Calculated results with some random noise added

When interstitial nitrogen (N_i) diffusion in zircon-type ZrSiO4 in I41/amd, #141 (q = -3) is calculated with approximate HSE06, the migration barrier in all three dimensions is 2.03 eV. When interstitial palladium (Pd_i) diffusion in α-quartz silica in P3221, #154 (q = 0) is calculated with approximate HSE06, the Em along [0 0 1] is 0.05 eV. When Va_Zr-mediated Y_Zr diffusion in tetragonal zirconia in P42/nmc, #137 (q = -5) is calculated with approximate r2SCAN (remark: r2SCAN's barrier changed by -0.88 eV from the smaller supercell to the larger, so it may not be converged in the cell's size; The guest and the vacancy have formal charges of one sign, so they may repel, and be kept together only by the definition; With this defect the whole of the smaller supercell can distort from the tetragonal structure, and fall in r2SCAN by 0.9 eV; The lowest form's or the saddle's largest moves, in the smaller cell and then in HSE06, add up to over 0.8 Å, so HSE06's value is less sure), the migration barrier in the (0 0 1) plane is 3.03 eV. When S migration by the vacancy mechanism in MgO in Fm-3m (rock-salt, on O's site, paired with a vacancy of O, charge +2) is calculated with approximate r2SCAN, the migration barrier in all three dimensions is 2.25 eV. When interstitial bromine (Br_i) diffusion in orthorhombic yttrium fluoride in Pnma, #62 (q = +1) is calculated with approximate r2SCAN, the Em along [0 1 0] is 1.21 eV. We ran approximate r2SCAN on interstitial gold (Au_i) diffusion in wurtzite aluminum nitride in P63mc, #186 (q = -1) and found that its migration barrier in the (0 0 1) plane is 0.66 eV. When Pt migration by the interstitial mechanism in YOF in R-3m (rhombohedral, charge +2) is calculated with approximate r2SCAN (remark: In r2SCAN the search met a form with two or more host atoms on other elements' sites, 2.5 eV under the path's top; The r2SCAN search in 96 sites also met a path whose top is at only about 2.0 eV), the migration barrier in the (0 0 1) plane is 2.56 eV. We ran approximate r2SCAN on Va_La-mediated Al_La diffusion in hexagonal lanthanum oxide in P-3m1, #164 (q = -3) (remark: The lowest form's or the saddle's largest moves, in the smaller cell and then in HSE06, add up to over 0.8 Å, so HSE06's value is less sure) and found that its migration barrier in the (0 0 1) plane is 1.86 eV. When Va_Zn-mediated Sn_Zn diffusion in zinc-blende ZnTe in F-43m, #216 (q = 0) is calculated with approximate HSE06, the migration barrier in all three dimensions is 1.37 eV. We ran approximate r2SCAN on interstitial sulfur (S_i) diffusion in wurtzite zinc oxide in P63mc, #186 (q = 0) and found that its migration barrier in all three dimensions is 0.52 eV. We ran approximate r2SCAN on interstitial indium (In_i) diffusion in corundum alumina in R-3c, #167 (q = +1) and found that its Em along [0 0 1] is 1.78 eV. We ran approximate r2SCAN on interstitial tin (Sn_i) diffusion in zinc-blende cadmium telluride in F-43m, #216 (q = +2) and found that its migration barrier in all three dimensions is 0.77 eV.